Machine-learning estimates, not calculations

Formula & Theory & Remark & Result \\
\hline
film of tetragonal VNi₃(001) on rutile IrO₂(110) & estimated r2SCAN+rVV10 & - & work per unit area to separate the interface into two free surfaces 4.5 J/m^2 \\
film of TiO₂(100) (P4₂/mnm) on cubic CoO(100) & estimated r2SCAN+rVV10 & - & work per unit area to separate the interface into two free surfaces 1.2 J/m^2 \\
interface between Nb(110) and MnP-structured PtSi(210) & estimated r2SCAN+rVV10 & this method has passed no lab check, and failed one on pairs that react & reversible work per unit area to separate the interface into two free surfaces 3.6 J/m^2 \\
interface between CuPd(110) and rock salt-structured KCl(110) & estimated r2SCAN+rVV10 & this method failed a lab check: a work of adhesion's change between two substrates & reversible work per unit area to separate the interface into two free surfaces 0.6 J/m^2 \\
film of cubic LiZn(110) on B2 HoRh(110) & estimated r2SCAN+rVV10 & - & work per unit area to separate the interface into two free surfaces 2.2 J/m^2 \\
film of hexagonal Re(0001) on body-centered tetragonal In(110) & estimated r2SCAN+rVV10 & - & work per unit area to separate the interface into two free surfaces 2.7 J/m^2 \\
Pm-3m AuZn(100) on F-43m GaN(110) & estimated r2SCAN+rVV10 & this method failed a lab check: work of separation & work per unit area to separate the interface into two free surfaces 2.3 J/m^2 \\
film of body-centered tetragonal In(110) on orthorhombic FeB(110) & estimated r2SCAN+rVV10 & - & work per unit area to separate the interface into two free surfaces 1.7 J/m^2 \\
film of orthorhombic ScSi(001) on 413 MAX phase AlTi₄N₃(0001) & estimated r2SCAN+rVV10 & - & work per unit area to separate the interface into two free surfaces 3.4 J/m^2 \\
Fm-3m Rb2TeCl6(100) on R-3m RbSmS2(0001) & estimated r2SCAN+rVV10 & - & work per unit area to separate the interface into two free surfaces 0.5 J/m^2 \\
Fm-3m PbSe(110) on R-3m KSmS2(10-14) & estimated r2SCAN+rVV10 & - & work per unit area to separate the interface into two free surfaces 0.5 J/m^2 \\
film of tetragonal InBi(102) on cubic Pd₃Sn(111) & estimated r2SCAN+rVV10 & - & work per unit area to separate the interface into two free surfaces 1.6 J/m^2 \\
P42/mnm RuO2(100) on P6/mmm NbAu2(10-11) & estimated r2SCAN+rVV10 & - & work per unit area to separate the interface into two free surfaces 2.7 J/m^2 \\
film of bcc V(110) on hexagonal Sc₅Ge₃(101̄1) & estimated r2SCAN+rVV10 & - & work per unit area to separate the interface into two free surfaces 3 J/m^2 \\
film of cubic FeCo(110) on tetragonal Ta₂Si(211) & estimated r2SCAN+rVV10 & - & work per unit area to separate the interface into two free surfaces 4.5 J/m^2 \\
film of orthorhombic Nb₃B₄(101) on cubic LaNi₂(110) & estimated r2SCAN+rVV10 & - & work per unit area to separate the interface into two free surfaces 4.1 J/m^2 \\